These calculated values have been blurred a little, so none is exact.

Modelling a (10-14) grain boundary in Ru, second form, with O in hole 2 and C in hole 3 and C for its tight atom with approximate r²SCAN, one finds that the segregation energy per point defect is -1.5 eV.
The predicted segregation energy per point defect for a Σ = 19 (331) grain boundary in Cu with Si inserted into cavity 1, using approximate r2SCAN (Ansatz, relaxing), is about -0.8 eV.
Q: What is the approximate r²SCAN segregation energy per point defect for a (20-21) grain boundary in Ru with O in hole 1 and O in hole 3? A: -1.46 eV.
The segregation energy per point defect for the Cu Σ9(114) GB with two C interstitials (sites 1 and 2), according to approximate LDA (VASP, on a learned potential's structure), is -0.26 eV.
The entry for a Σ9(114) GB in W (model 2) with Si replacing the W atom at the expanded site records the approximate r²SCAN segregation energy per point defect as about -0.26 eV.
With approximate r2SCAN (Ansatz, on a learned potential's structure, coarse mesh), the segregation energy per point defect for a Σ3(112) grain boundary in Cu with S for its tight atom, in a 2-fold cell is about -0.53 eV.
Approximate r²SCAN puts the segregation energy per point defect for a Σ3(112) grain boundary in W with O in hole 1 at -1.64 eV.
Density functional theory with approximate LDA (Quantum ESPRESSO, on a learned potential's structure) puts the segregation energy per point defect for a (10-11) grain boundary in ruthenium containing a monovacancy at its compressed site at about -1.7 eV.
According to approximate r²SCAN, the segregation energy per point defect for a Ru (10-13) grain boundary with C at interstitial site 1 and O at interstitial site 2 equals about -0.97 eV.
Question: For a 5-fold supercell of the copper Σ3(111) grain boundary containing interstitial carbon at position 1, what is the segregation energy per point defect in approximate r²SCAN? Answer: about -0.38 eV.
Modelling the Σ9(221) iridium grain boundary containing an interstitial phosphorus impurity at position 1 with approximate r²SCAN, one finds that the segregation energy per point defect is -2.0 eV.
